## interface of LaInO3 with PbGe0.5Ti0.5O3, (001) orientation, at the in-plane lattice constant of KNbO3
an ML model of a dielectric-dependent hybrid + SOC results
remark: this method failed a lab check
CBM of the second layer relative to the first layer: -1.00 eV

## interface of KSb0.75Ta0.25O3 with PbGe0.75Ti0.25O3, (001) orientation, at the in-plane lattice constant of KTa0.25Sb0.75O3
an ML model of a dielectric-dependent hybrid + SOC results
remark: this method failed a lab check
CBM of the second layer relative to the first layer: 0.89 eV

## interface of β-Al0.5In0.25Ga1.25O3 with β-Ga1.25Al0.75O3, (001) orientation, at the in-plane lattice constant of β-Al1.5Ga0.5O3
an ML model of a dielectric-dependent hybrid + SOC results
remark: this method failed a lab check
CBM of the second layer relative to the first layer: 0.59 eV

## interface of SrSnO3 with BiLuO3, (001) orientation, at the in-plane lattice constant of KTaO3
an ML model of a dielectric-dependent hybrid + SOC results
remark: this method failed a lab check
CBM of the second layer relative to the first layer: 0.98 eV

## interface of NaSbO3 with Sr0.5Pb0.5Hf0.5Ti0.5O3, (001) orientation, at the in-plane lattice constant of PrScO3
an ML model of a dielectric-dependent hybrid + SOC results
remark: this method failed a lab check
CBM of the second layer relative to the first layer: 2.18 eV

## interface of β-AlGaO3 with β-AlGa0.5In0.5O3, (010) orientation, at the in-plane lattice constant of β-Al0.75In0.25GaO3
an ML model of a dielectric-dependent hybrid + SOC results
remark: this method failed a lab check
CBM of the second layer relative to the first layer: -1.07 eV

## interface of β-AlGaO3 with β-In0.5Al1.5O3, (010) orientation, at the in-plane lattice constant of β-Al1.5In0.25Ga0.25O3
an ML model of a dielectric-dependent hybrid + SOC results
remark: this method failed a lab check
CBM of the second layer relative to the first layer: -0.37 eV

## interface of AgNbO3 with PbSnO3, (001) orientation, at the in-plane lattice constant of CaZr0.75Ti0.25O3
an ML model of a dielectric-dependent hybrid + SOC results
remark: this method failed a lab check
CBM of the second layer relative to the first layer: 0.69 eV

## interface of β-Al1.5In0.25Ga0.25O3 with β-Al1.25In0.25Ga0.5O3, (−201) orientation, at the in-plane lattice constant of β-Lu0.5In0.25Ga1.25O3
an ML model of a dielectric-dependent hybrid + SOC results
remark: this method failed a lab check
CBM of the second layer relative to the first layer: -0.23 eV

## interface of NaSbO3 with YScO3, (001) orientation, at the in-plane lattice constant of SrTiO3
an ML model of a dielectric-dependent hybrid + SOC results
remark: this method failed a lab check
CBM of the second layer relative to the first layer: 3.95 eV

## interface of YAlO3 with KSb0.75Ta0.25O3, (001) orientation, at the in-plane lattice constant of LaAlO3
an ML model of a dielectric-dependent hybrid + SOC results
remark: this method failed a lab check
CBM of the second layer relative to the first layer: -3.58 eV

## SrZrO3/BaZr0.75Ti0.25O3 on SrHf0.75Ti0.25O3(001)
an ML model of a dielectric-dependent hybrid + SOC results
remark: this method failed a lab check
CBM of the second layer relative to the first layer: -1.31 eV

## β-Al1.5In0.5O3/β-AlGaO3 on β-Al1.25In0.25Ga0.5O3(001)
an ML model of a dielectric-dependent hybrid + SOC results
remark: this method failed a lab check
CBM of the second layer relative to the first layer: 0.15 eV

## CaZr0.5Ge0.5O3/AgNbO3 on SrGeO3(001)
an ML model of a dielectric-dependent hybrid + SOC results
remark: this method failed a lab check
CBM of the second layer relative to the first layer: -3.11 eV

## interface of Bi0.5La0.5InO3 with CaZrO3, (001) orientation, at the in-plane lattice constant of KTaO3
an ML model of a dielectric-dependent hybrid + SOC results
remark: this method failed a lab check
CBM of the second layer relative to the first layer: 0.95 eV

## interface of BaTi0.25Hf0.75O3 with CaTi0.25Zr0.75O3, (001) orientation, at the in-plane lattice constant of LaSc0.25In0.75O3
an ML model of a dielectric-dependent hybrid + SOC results
remark: this method failed a lab check
CBM of the second layer relative to the first layer: 0.16 eV

## SrTiO3/Ca0.5Pb0.5Sn0.25Ti0.75O3 on GdScO3(001)
an ML model of a dielectric-dependent hybrid + SOC results
remark: this method failed a lab check
CBM of the second layer relative to the first layer: -0.01 eV

## interface of β-Ga1.5Al0.5O3 with β-Al0.75In0.5Ga0.75O3, (−201) orientation, at the in-plane lattice constant of β-Al0.25Ga1.75O3
an ML model of a dielectric-dependent hybrid + SOC results
remark: this method failed a lab check
CBM of the second layer relative to the first layer: -0.19 eV

## KTaO3/Ba0.5Sr0.5TiO3 on Sr0.5Ca0.5SnO3(001)
an ML model of a dielectric-dependent hybrid + SOC results
remark: this method failed a lab check
CBM of the second layer relative to the first layer: -0.12 eV

## interface of Ca0.5Sr0.5SnO3 with Pb0.5Ba0.5TiO3, (001) orientation, at the in-plane lattice constant of K0.5Na0.5TaO3
an ML model of a dielectric-dependent hybrid + SOC results
remark: this method failed a lab check
CBM of the second layer relative to the first layer: -0.61 eV

## interface of NaTaO3 with SrSnO3, (001) orientation, at the in-plane lattice constant of SrTiO3
an ML model of a dielectric-dependent hybrid + SOC results
remark: this method failed a lab check
CBM of the second layer relative to the first layer: -0.07 eV

## β-Al0.5In0.25Ga1.25O3/β-Al0.75Ga1.25O3 on β-Al0.75Ga1.25O3(−201)
an ML model of a dielectric-dependent hybrid + SOC results
remark: this method failed a lab check
CBM of the second layer relative to the first layer: 0.37 eV

## interface of β-Ga2O3 with β-Ga0.75Al1.25O3, (010) orientation, at the in-plane lattice constant of β-Al2O3
an ML model of a dielectric-dependent hybrid + SOC results
remark: this method failed a lab check
CBM of the second layer relative to the first layer: 1.43 eV

## β-In0.25Ga1.75O3/β-Al1.5In0.5O3 on β-Al0.5In0.25Ga1.25O3(−201)
an ML model of a dielectric-dependent hybrid + SOC results
remark: this method failed a lab check
CBM of the second layer relative to the first layer: 1.03 eV